Approximate values from a learned model for possibly hypothetical materials (not simulated directly):

At the ML-r²SCAN level, CaMg3Nb5 in #107 shows a spectral position of the reflectivity minimum of 469 nm.
According to ML-r²SCAN, Pd3Zn3In in P63/m has a spectral position of the reflectivity minimum of 424 nm.
According to ML-r²SCAN, BaMg6Sb2 in #123 has a spectral position of the reflectivity minimum of 521 nm.
At the ML-r²SCAN level, Y2InAl6Si4 in #166 shows a spectral position of the reflectivity minimum of 490 nm.
According to ML-r²SCAN, Zr2CoCu in #38 has a spectral position of the reflectivity minimum of 450 nm.
At the ML-r²SCAN level, Hf2NbVCuMo2Ir in #216 shows a spectral position of the reflectivity minimum of 481 nm.
According to ML-r²SCAN, Hf2Pd3O in P4mm has a spectral position of the reflectivity minimum of 577 nm.
According to ML-r²SCAN, Y5Pt2As in #140 has a spectral position of the reflectivity minimum of 425 nm.
According to ML-r²SCAN, ordered SrAu2Zn1.5Mg0.5 in #115 has a spectral position of the reflectivity minimum of 669 nm.
At the ML-r²SCAN level, Y4PtPS2 in #10 shows a spectral position of the reflectivity minimum of 640 nm.
According to ML-r²SCAN, Sc3IrPd2Sn3 in P2 has a spectral position of the reflectivity minimum of 447 nm.
At the ML-r²SCAN level, W2Ir3Zn in #166 shows a spectral position of the reflectivity minimum of 597 nm.